{"formula": "Ni6ZnMg", "sg": "P4/mmm", "xc": "ML-r²SCAN", "absorption cross section per unit volume of a small sphere in water from 400 to 700 nm [μm²/μm³]": 19.0}
{"formula": "ZnIrS₃ (zinc iridium sulfide)", "sg": "P6₃22", "xc": "ML-r²SCAN", "absorption cross section per unit volume of a small sphere in water from 400 to 700 nm [μm²/μm³]": 6.60}
{"formula": "Sc₃IrGe₂Al₃", "sg": "P-62m", "xc": "ML-r²SCAN", "absorption cross section per unit volume of a small sphere in water from 400 to 700 nm [μm²/μm³]": 10.0}
{"formula": "intermetallic CaFe₃Cu₂", "sg": "P6/mmm", "xc": "ML-r²SCAN", "absorption cross section per unit volume of a small sphere in water from 400 to 700 nm [μm²/μm³]": 18.8}